| Compound | Symmetry | System | Functional | Remark | Transition level below conduction band (0/-1) [eV] |
|---|---|---|---|---|---|
| Sr2Cd2O2SeS | P3m1 | Se vacancy | ML-DFT-HSE06 | further charges may be stable | 0.01 |
| Ga7AlP8 | F-43m | Si on Al's site | ML-r2SCAN with HSE06 band edges | further charges may be stable | 0.01 |
| MnOBr | Pmmn | O on Br's site | ML-DFT-HSE06 | further charges may be stable | 1.08 |
| alpha-MgO$_{4}$S | - | N replacing O | ML-DD-RSH-CAM | further charges may be stable | 5.51 |
| Cs$_{2}$Te$_{3}$ | Cmc2$_{1}$ | N replacing Te | ML-DD-RSH-CAM | further charges may be stable | 0.11 |
| CaMg$_{3}$N$_{4}$Si | I4$_{1}$/a | C replacing N | ML-DFT-HSE06 | further charges may be stable | 2.09 |
| HfRaS$_{3}$ | Pnma | Nb replacing Hf | ML-DFT-HSE06 | further charges may be stable | 0.33 |
| Ag$_{4}$As$_{2}$PdSe$_{8}$Sn | I-4 | Ag-site vacancy | ML-r2SCAN+rVV10 with HSE06 band edges | further charges may be stable | 0.67 |
| Ba$_{2}$O$_{3}$Zn | C2/c | Li replacing Zn | ML-r2SCAN with HSE06 band edges | further charges may be stable | 3.73 |
| Ag$_{3}$O$_{4}$Ta | Pmmn | W replacing Ta | ML-r2SCAN with HSE06 band edges | further charges may be stable | 0.01 |
| MoN$_{4}$Zn$_{3}$ | Pmn2$_{1}$ | Mo-on-Zn antisite defect | ML-r2SCAN with HSE06 band edges | further charges may be stable | 0.42 |
| chalcopyrite As$_{2}$BeGe | - | Ni replacing Ge | ML-DFT-HSE06 | further charges may be stable | 1.02 |